HgP2 [P43212], Co on Hg's site by an ML model of the study of a defect (r2SCAN, against HSE06's band edges) (remark: further charges may be stable) -> defect's formation energy in mid-gap, under the growth that favours it 1.3 eV
NbON [C2/m], N_i defect, growth conditions most conducive to defect formation by ML-r2SCAN with HSE06 band edges (remark: further charges may be stable) -> formation energy with Fermi level in mid gap 2.8 eV
Sb2O3 [P-1], Te_Sb defect, growth conditions most conducive to defect formation by ML-r2SCAN+rVV10 with HSE06 band edges (remark: further charges may be stable) -> formation energy with Fermi level in mid gap 1.0 eV
ordered AgGaTe1.5S0.5 [C2], Mn_i defect by an ML model of the study of a defect (r2SCAN, against HSE06's band edges) (remark: further charges may be stable) -> defect's formation energy in mid-gap, under the growth that favours it 1.7 eV
BaHgGeSe4 [Ama2], Se on Hg's site, in the growth that favours it most by ML-r2SCAN+rVV10 with HSE06 band edges (remark: further charges may be stable) -> formation energy with Fermi level in mid gap 1.1 eV
Ba3AlF9 [Pnma], O on F's site, in the growth that favours it most by ML-r2SCAN with HSE06 band edges (remark: further charges may be stable) -> formation energy with Fermi level in mid gap 0.7 eV
ZnMg2S3 [P-3m1], Mg_Zn defect, growth conditions most conducive to defect formation by ML-r2SCAN with HSE06 band edges (remark: further charges may be stable) -> formation energy with Fermi level in mid gap -0.1 eV
TlRe3Se4Cl2 [P-1], S on Cl's site, in the growth that favours it most by ML-r2SCAN+rVV10 with HSE06 band edges (remark: further charges may be stable) -> formation energy with Fermi level in mid gap 0.7 eV
InNdO3 [P63/mmc], V_O defect, growth conditions most conducive to defect formation by ML-r2SCAN with HSE06 band edges (remark: further charges may be stable) -> formation energy with Fermi level in mid gap -0.2 eV
AgFe2InTe4 [I-42m], Te on Ag's site, in the growth that favours it most by ML-r2SCAN with HSE06 band edges (remark: further charges may be stable) -> formation energy with Fermi level in mid gap 1.5 eV
Ba2NiTeO6 [R-3m], Ti_Ba defect, growth conditions most conducive to defect formation by ML-r2SCAN with HSE06 band edges (remark: further charges may be stable) -> formation energy with Fermi level in mid gap 3.8 eV
InGaSb2 [P-4m2], Te on Sb's site by an ML model of the study of a defect (r2SCAN+rVV10, against HSE06's band edges) (remark: further charges may be stable) -> defect's formation energy in mid-gap, under the growth that favours it 0.3 eV
Mg3V5Cr3S16 [Imm2], Si_V defect, growth conditions most conducive to defect formation by ML-r2SCAN+rVV10 with HSE06 band edges (remark: further charges may be stable) -> formation energy with Fermi level in mid gap 1.0 eV
boron subarsenide (B6As), N_As defect, growth conditions most conducive to defect formation by ML-r2SCAN with HSE06 band edges (remark: further charges may be stable) -> formation energy with Fermi level in mid gap 2.6 eV
CaSb2O6 [P-31m], N on O's site, in the growth that favours it most by ML-r2SCAN with HSE06 band edges (remark: further charges may be stable) -> formation energy with Fermi level in mid gap 3.6 eV
W2SiS6 [P-3m1], H_i defect by an ML model of the study of a defect (r2SCAN+rVV10, against HSE06's band edges) (remark: further charges may be stable) -> defect's formation energy in mid-gap, under the growth that favours it 1.9 eV
Na2LaAcS4 [P2/m], interstitial B by an ML model of the study of a defect (r2SCAN+rVV10, against HSE06's band edges) (remark: further charges may be stable) -> defect's formation energy in mid-gap, under the growth that favours it 2.5 eV
Li2CuVS4 [P-42m], Fe_V defect, growth conditions most conducive to defect formation by ML-r2SCAN+rVV10 with HSE06 band edges (remark: further charges may be stable) -> formation energy with Fermi level in mid gap 1.0 eV
GaTc4Br11 [Pmma], O_Br defect, growth conditions most conducive to defect formation by ML-r2SCAN+rVV10 with HSE06 band edges (remark: further charges may be stable) -> formation energy with Fermi level in mid gap 1.3 eV
AgZn2InS4 [I-42m], Cr_Zn defect, growth conditions most conducive to defect formation by ML-r2SCAN with HSE06 band edges (remark: further charges may be stable) -> formation energy with Fermi level in mid gap 1.1 eV
YTa3N6 [P21/m], interstitial Ga by an ML model of the study of a defect (r2SCAN, against HSE06's band edges) (remark: further charges may be stable) -> defect's formation energy in mid-gap, under the growth that favours it 1.6 eV
Ga2GeSe [I-42d], S_Se defect, growth conditions most conducive to defect formation by ML-r2SCAN with HSE06 band edges (remark: further charges may be stable) -> formation energy with Fermi level in mid gap 0.2 eV
RbAuO [P2], N_O defect, growth conditions most conducive to defect formation by ML-r2SCAN+rVV10 with HSE06 band edges (remark: further charges may be stable) -> formation energy with Fermi level in mid gap 3.4 eV
Nd2Ti2O5Se2 [I4/mmm], Se vacancy, in the growth that favours it most by ML-r2SCAN with HSE06 band edges (remark: further charges may be stable) -> formation energy with Fermi level in mid gap 0.1 eV
CuNbO3 [C2/m], interstitial Cu, in the growth that favours it most by ML-r2SCAN with HSE06 band edges (remark: further charges may be stable) -> formation energy with Fermi level in mid gap 0.6 eV
ordered AgAlSe0.5S1.5 [C2], Ni_S defect, growth conditions most conducive to defect formation by ML-r2SCAN with HSE06 band edges (remark: further charges may be stable) -> formation energy with Fermi level in mid gap 2.1 eV
Ac3SbS6 [Cmc21], Sb on Ac's site, in the growth that favours it most by ML-r2SCAN+rVV10 with HSE06 band edges (remark: further charges may be stable) -> formation energy with Fermi level in mid gap 0.4 eV
BaO [Fm-3m], Zn_i defect by an ML model of the study of a defect (r2SCAN, against HSE06's band edges) (remark: further charges may be stable) -> defect's formation energy in mid-gap, under the growth that favours it 0.8 eV
CsBiS2 [C2/c], Tb_Cs defect, growth conditions most conducive to defect formation by ML-r2SCAN+rVV10 with HSE06 band edges (remark: further charges may be stable) -> formation energy with Fermi level in mid gap 1.7 eV
BaZn3Se4 [Pmn21], V_Se defect, growth conditions most conducive to defect formation by ML-r2SCAN+rVV10 with HSE06 band edges (remark: further charges may be stable) -> formation energy with Fermi level in mid gap 1.6 eV
BaSr2Po3 [P-3m1], Ba vacancy, in the growth that favours it most by ML-r2SCAN with HSE06 band edges (remark: further charges may be stable) -> formation energy with Fermi level in mid gap 0.8 eV
HgGa4Sb4Te [R3m], Sn_Ga defect, growth conditions most conducive to defect formation by ML-r2SCAN+rVV10 with HSE06 band edges (remark: further charges may be stable) -> formation energy with Fermi level in mid gap 0.5 eV